Estimates, from a fitted model

Columns: ML-estimated energy of formation [eV/atom]; ML-estimated average volume per atom [Å³]; ML-estimated incompressibility [GPa]
V8Ni | -0.09 13.47 173
As3Fe4Na5O16 | -1.80 12.72 74
Zn0.87Si0.13 | -0.02 15.31 80
PrAs3O9 | -2.00 13.37 82
NdPt1.6Pd0.4 | -1.01 19.06 148
LuBr3 (lutetium(III) bromide) | -2.12 33.2 17.7
AlNi2 | -0.49 11.57 172
Cs2Sr3Pb4Br16 | -1.64 35.0 14.9
Gd3S4 | -2.35 21.7 88
Ge0.05Pt2.95O4 [Pm-3n] | -0.55 12.16 248
SrPt3 | -0.58 18.52 145
Cu3AsS3 | -0.26 18.07 42.5
Cd2AsN3 | 0.10 13.88 132
Al4MnTe8 | -0.59 31.4 28.7
LaAl3Ni | -0.60 19.14 85
K2NaReH10 | -0.25 12.29 19.1